Q: What does ML-r2SCAN+rVV10 give for the Ni(001)/SrVO3(110) interface (remark: this method failed a lab check)?
A: The work of separation is 1.77 J/m².